Predictions of a model fitted to DFT for materials that may not exist (not first-principles results).

Task: estimate the ML-r2SCAN+rVV10 result for SrYCuTe₃ (P2₁/m).
Answer: hole effective mass 0.6 m₀

Q: What does ML-r2SCAN+rVV10 with HSE06 band edges give for Fd-3m ZnAl2S4(110) on P43212 Cu2S(101)?
A: The valence band lineup (ZnAl₂S₄ measured from Cu₂S) is -1.5 eV.

Q: What does ML-DFT-r2SCAN give for MgAg₃Sn₂ (Cmcm)?
A: The plasma frequency is 5.5 eV.

Q: What does ML-DFT-r2SCAN give for a neutral Ho monovacancy in HoRhAu (Pnma) (in the holmium-rich limit)?
A: The formation energy is 4.1 eV.

Task: estimate the ML-r2SCAN+rVV10 with HSE06 band edges result for F on the Te site in Hg₂BeTe₃ (Cmc2₁) (in the growth regime where the defect forms most readily) (remark: further charges may be stable).
Answer: defect formation energy E^f for a mid-gap Fermi level 1.8 eV

Task: estimate the ML-r2SCAN with HSE06 band edges result for a Ga-on-O antisite in AgGaO₂ (I-42d) (remark: further charges may be stable).
Answer: (+1/0) donor level above the valence band 1.3 eV

Q: What does an ML model of a dielectric-dependent hybrid + spin-orbit coupling give for Sr0.5Pb0.5SnO3/LaScO3 on LaAl0.75Sc0.25O3(001) (remark: this method failed a lab check)?
A: The valence band lineup (Sr₀.₅Pb₀.₅SnO₃ measured from LaScO₃) is 0.5 eV.

Task: estimate the ML-DFT-r2SCAN result for ScHfCoZn (C2).
Answer: bulk modulus B0 111 GPa

Q: What does ML-r2SCAN+rVV10 give for Al₇CdIn₇HgSb₁₆ (P1)?
A: The direction-averaged coefficient of linear thermal expansion (CLTE) at 300 K is 5 ppm/°C.

Task: estimate the ML-r2SCAN+rVV10 result for TaHfOx glass (Ta:Hf = 51:49) (remark: a learned potential made the glass).
Answer: formation energy per atom (E_form) -3.3 eV atom⁻¹

Task: estimate the ML model of the study of adsorption in HSE06+D4 (starting from r2SCAN's structures) result for the (011) facet of Hf₂NbMoN₄ (Fmmm).
Answer: adsorption energy ΔE_N calculated with HSE06+D4 -1.3 eV

Q: What does ML-DFT-r2SCAN give for Cu₃SiTe₄ (I-42m)?
A: The room-temperature resistivity is 36 μΩ cm.

Task: estimate the ML-DFT-r2SCAN result for Ca₅OS₄ (I-4) (temperature: 300).
Answer: isotope-pure κph at T = 300 K, averaged over directions (BTE, r2SCAN) 5 W/(m K)

Task: estimate the ML-HSEsol result for Sr₃Zn₄Cd₂Se₉ (P-1) (remark: without LO-TO splitting).
Answer: highest phonon wavenumber at q = 0 (without LO–TO splitting) 248 cm^-1

Task: estimate the ML-r2SCAN+rVV10 with HSE06 band edges result for K(110) on Sr-ended SrHfO3(010) (orthorhombic perovskite structure).
Answer: electron injection barrier 1.7 eV

Q: What does ML-HSE06+D3 give for PbSbSeSF (C2/m) (remark: without LO-TO splitting)?
A: The highest phonon wavenumber at q = 0 (without LO–TO splitting) is 353 cm^-1.

Q: What does ML-r2SCAN+U+rVV10 give for Y3Fe4GaO12 (P-42m)?
A: The shear elastic modulus is 80 GPa.

Q: What does ML-r2SCAN with hybrid band edges give for a-Hf₀.₉Si₀.₁O₂ on 4H-SiC (remark: a learned potential made the glass; this method failed a lab check)?
A: The electron tunneling barrier is 1.1 eV.

Q: What does ML-DD-RSH-CAM give for Mn on the Cu site in Cu₂GaAlTe₄ (I-4) (remark: further charges may be stable)?
A: The (+1/0) donor level above the valence band is 1.9 eV.

Task: estimate the ML-r2SCAN+rVV10 result for B3 BeTe(110) on a cubic Si(111) substrate, coincidence cell 4 (remark: this method failed a lab check).
Answer: work of separation per unit area 1.4 J/m²

Task: estimate the ML-DFT-r2SCAN result for amorphous SiO2/HfO2 with an oxide layer of 75% C and 25% V (remark: a learned potential made the glass; this method failed a lab check; the HfO2 is largely crystalline).
Answer: shift in threshold voltage -0.45 V

Q: What does ML-DFT-HSE06 give for LiY₂CuO₂Te₂ (P-4m2)?
A: The predicted VBM–CBM gap is 2.5 eV.

Q: What does ML-r2SCAN+rVV10 give for HfO₂(210) (polar orthorhombic hafnia type) covered by Re(0001) (remark: this method failed a lab check)?
A: The interface separation energy is 1.6 J/m².

Q: What does an ML model of a learned potential give for amorphous As14Se86?
A: The volumetric mass density is 4.1 g cm⁻³.

Q: What does an ML model of a dielectric-dependent hybrid + spin-orbit coupling give for the β-Ga₂O₃/β-AlGaO₃ heterojunction, (001) orientation, at the in-plane lattice constant of β-Al₁.₅In₀.₅O₃ (remark: this method failed a lab check)?
A: The valence band lineup (β-Ga₂O₃ measured from β-AlGaO₃) is 0.1 eV.

Q: What does ML-r2SCAN+U give for BaLa₂NiO₅ (Immm) (at T = 300 K)?
A: The lattice thermal conductivity κ_pure of isotopically pure material is 2.0 W/(m K).

Q: What does ML-r2SCAN+rVV10 with HSE06 band edges give for monolayer PbI2 on Y(10-10) (remark: this method failed a lab check)?
A: The electron injection barrier is 1.2 eV.

Task: estimate the ML-DFT-r2SCAN result for Y₂Sc₂Ag₂Pd₇Pt₅ (R3m).
Answer: formation enthalpy -0.8 eV atom⁻¹

Q: What does ML-DFT-r2SCAN give for YNb₃C₃ (R3m)?
A: The shear elastic modulus is 125 GPa.

Q: What does ML-r2SCAN+U give for DyAl4In3Ni4O16 (P-1) (remark: without LO-TO splitting)?
A: The highest phonon wavenumber at q = 0 (without LO–TO splitting) is 761 cm^-1.

Task: estimate the ML-r2SCAN+rVV10 result for ordered GdI₀.₅Cl₂.₅ (Pm).
Answer: formation enthalpy -2.5 eV atom⁻¹

Task: estimate the ML-GW (G0W0@r2SCAN) result for Gd2MoO6 (I-42m).
Answer: predicted VBM–CBM gap 5.5 eV